Surrogate-model predictions

a BaNbO3 (100)/NaCl (100) stack was studied in ML-r2SCAN+rVV10 (remark: this method failed a lab check: work of separation), where its work of separation per unit area equals 1.15 J m⁻². I4/mmm NbGa3(112) on Fd-3m LaNi2(110) was studied in ML-r2SCAN+rVV10, where its work of separation per unit area equals 2.96 J m⁻².